Al2O3 covered by crystalline Ag3Ta, interfacial oxygen 4.5 nm⁻²; ML-r2SCAN (remark: a learned potential made the glass); unrelaxed W_sep: 2.59 J/m^2
ZrO2 covered by Ga3Ir; ML-r2SCAN (remark: a learned potential made the glass); unrelaxed W_sep: 0.99 J/m^2
HfO2 covered by Tc3Ru, interfacial oxygen 4.5 nm⁻²; ML-r2SCAN (remark: a learned potential made the glass); unrelaxed W_sep: 2.64 J/m^2
crystalline Al3ZrN4 on amorphous Al2O3 with 7 O/nm² between them; ML-r2SCAN (remark: a learned potential made the glass); unrelaxed W_sep: 4.37 J/m^2